formula	functional	remark	estimated Tauc bandgap E_g [eV]
amorphous As32Ge11Te57	ML-r²SCAN with HSE06's shift	a learned potential made the glass; this method failed a lab check	0.70
a-(La₂O₃)₀.₃₅₁(TiO₂)₀.₅₆₈(HfO₂)₀.₀₈₁	ML-r²SCAN with HSE06's shift	a learned potential made the glass; this method failed a lab check	4.60
a-Si₀.₉Ba₀.₁O₁.₅₅₂N₀.₂₃₂	ML-r²SCAN with HSE06's shift	a learned potential made the glass; this method failed a lab check	5.88
a-Hf₀.₈B₀.₂O₀.₅₀₂N₀.₉₃₂	ML-r²SCAN with HSE06's shift	a learned potential made the glass; this method failed a lab check	3.13
amorphous Si72P28 oxynitride with 76% N	ML-r²SCAN with HSE06's shift	a learned potential made the glass; this method failed a lab check	4.77
a-(La₂O₃)₀.₄₀₂(Al₂O₃)₀.₃₀₈(TiO₂)₀.₂₉₁	ML-r²SCAN with HSE06's shift	a learned potential made the glass; this method failed a lab check	4.80
a-Hf₀.₅₇Si₀.₄₃O₁.₁₅N₀.₅₆₇	ML-r²SCAN with HSE06's shift	a learned potential made the glass; this method failed a lab check	4.07
amorphous Ge24P44Te32	ML-r²SCAN with HSE06's shift	a learned potential made the glass; this method failed a lab check	0.52
a-(Ta₂O₅)₀.₄₇₁(GeO₂)₀.₂₃₅(PbO)₀.₂₂₁(TiO₂)₀.₀₇₄	ML-r²SCAN with HSE06's shift	a learned potential made the glass; this method failed a lab check	4.46
a-Ge₅₅Se₂₈S₁₇ (at.%)	ML-r²SCAN with HSE06's shift	a learned potential made the glass; this method failed a lab check	0.68
a-Si₀.₈₈Y₀.₁₂O₁.₃₈₇N₀.₃₆₉	ML-r²SCAN with HSE06's shift	a learned potential made the glass; this method failed a lab check	5.43
a-Si₀.₅₄Al₀.₂₅Ti₀.₁₁Zr₀.₁O₀.₈₆₁N₀.₆₇₆	ML-r²SCAN with HSE06's shift	a learned potential made the glass; this method failed a lab check	3.56
amorphous In47Si27Ga26 oxide	ML-r²SCAN with HSE06's shift	a learned potential made the glass; this method failed a lab check	3.11
a-Nb₂₃Sb₆₉Se₈ (at.%)	ML-r²SCAN with HSE06's shift	a learned potential made the glass; this method failed a lab check	0.97
a-(Nb₂O₅)₀.₃₇₁(SiO₂)₀.₃₈₇(Y₂O₃)₀.₁₂₉(La₂O₃)₀.₁₁₃	ML-r²SCAN with HSE06's shift	a learned potential made the glass; this method failed a lab check	4.52
a-Ge₆Sb₁₂Te₈₂ (at.%)	ML-r²SCAN with HSE06's shift	a learned potential made the glass; this method failed a lab check	0.50